Neural-network predictions for known or invented materials (not calculations):

formula	space group	functional	remark	r2SCAN band gap with spin-orbit coupling [eV]
K1 Lu1 S4 Si1	P21, monoclinic	ML-r2SCAN + SOC	-	3.28
Ca1 Cl9 Mg1 Pr1 Rb2	P-1, triclinic	ML-r2SCAN + SOC	4f levels left out	5.36
Fe1 H7 Na3	P42/mnm, tetragonal	ML-r2SCAN + SOC	-	2.06
Ba2 Br3 F2 Fr1	P-1, triclinic	ML-r2SCAN + SOC	-	5.00
S4 W1	Ama2, orthorhombic	ML-r2SCAN + SOC	-	1.07
F9 Nb1 Se1	R3, rhombohedral	ML-r2SCAN + SOC	-	5.01
Ba4 Ca1 Sb4 Se13 Si1	R-3m, rhombohedral	ML-r2SCAN + SOC	-	0.74
Ag3 B7 Br1 O13	F-43c, cubic	ML-r2SCAN + SOC	-	0.60
SrCa4Ge2N6	Pbcn	ML-r2SCAN + SOC	-	2.69
K5Mg2P3H12	P-4	ML-r2SCAN + SOC	-	3.02
As1 H1 Mg2	P4/nmm, tetragonal	ML-r2SCAN + SOC	-	1.57
SH6BeCl3P	Pc	ML-r2SCAN + SOC	-	5.67
C14H17Ru3O4	P-1, triclinic	ML-r2SCAN + SOC	-	1.85
Ca1 S3 Si1	P-31m, trigonal	ML-r2SCAN + SOC	-	2.55
Hf5H5Te9O6	P-1	ML-r2SCAN + SOC	-	0.27
Be3 Hg3 Se12 Zr2	I-42d, tetragonal	ML-r2SCAN + SOC	-	1.07